Properties predicted by machine learning for real and hypothetical materials

When rhombohedral InMgPdTa [R3m] is calculated with ML-r²SCAN, the reflectance (650 nm) is 52.1 %.

When tetragonal AlCu5Sc6Y5 [P-4m2] is calculated with ML-r²SCAN, the reflectance (650 nm) is 54.6 %.

We ran ML-r2SCAN+rVV10 on Sr4Ni [Cmce] and found that its reflectance (650 nm) is 63.5 %.

We ran ML-r²SCAN on tetragonal Al2CuZr8 [P4/mmm] and found that its reflectance (650 nm) is 59.4 %.